Estimates, from a fitted model

For each compound: ML-estimated Debye characteristic temperature [K]; ML-estimated formation enthalpy [eV/atom]; ML-estimated modulus of rigidity [GPa]; ML-estimated thermal conductivity [W/(cm K)]
Sr6Nd2Ge3Ru2O19, 420 -2.68 55 0.0187
PdErGe, 270 -1.02 54 0.130
Ti0.25Nb4.75In2Al (I4/mcm), 320 -0.19 71 0.120
Cu1.95Zn0.8Fe0.2Ge0.37Si0.64Se4, 260 -0.47 27 0.0189
Ho2S4O11, 270 -2.19 16 0.0203
Nb0.02YP2Cu0.98, 360 -0.98 50 0.213
Ir0.58Rh0.36Se1.8S0.2, 250 -0.45 46 0.0281
Fe2CrSO6, 430 -1.74 39 0.0313